Compound, Symmetry, Case, Theory, Remark, Result
Sc8As4PS3, R-3m, -, ML-r2SCAN meta-GGA, -, estimated VBM–CBM gap 0.00 eV
"interface of Zn₀.₁₈₇₅Cd₀.₈₁₂₅Se with Cd₀.₅₆₂₅Mg₀.₄₃₇₅S₀.₅Se₀.₅, (001) orientation, at the in-plane lattice constant of InP", -, -, ML-HSE06 + SOC, this method failed a lab check, valence band offset (Zn₀.₁₈₇₅Cd₀.₈₁₂₅Se relative to Cd₀.₅₆₂₅Mg₀.₄₃₇₅S₀.₅Se₀.₅) 0.62 eV
CaSr₂RaSe₄, #10, -, ML-HSE06 hybrid DFT, -, high-frequency relative permittivity 4.72
crystalline V3TaC4 on amorphous HfO2, -, -, ML-r2SCAN meta-GGA, a learned potential made the glass; this method failed a lab check, effective work function 4.34 eV
GaPdBa, #194, -, ML-r2SCAN meta-GGA, -, elastic shear modulus 11.3 GPa
WGe2O6, C2/c, "(11-1) surface, from the bulk band edges", ML-HSE06 hybrid DFT, -, ionization potential 6.76 eV
SnTl₂K₂O₆, #12, -, ML-r2SCAN meta-GGA, -, effective mass of holes 3.6 mₑ
ScHf3TaC5, R-3m, -, ML-r2SCAN meta-GGA, -, bulk modulus B 242 GPa
amorphous 67B₂O₃–33Al₂O₃ (mol%), -, -, ML-r2SCAN+rVV10, a learned potential made the glass, volumetric mass density 2.21 g/cm3
C7H3N4I, P21, "C on H's site, in the growth that favours it most", ML-r2SCAN with HSE06 band edges, further charges may be stable, formation energy for E_F in the middle of the band gap 1.66 eV
LaIr5 on AlSb(001), -, -, ML-r2SCAN meta-GGA, -, interface energy -0.70 J/m^2
LiCa2Al2AgTe6, P21/c, -, ML-HSE06 hybrid DFT, -, estimated VBM–CBM gap 2.43 eV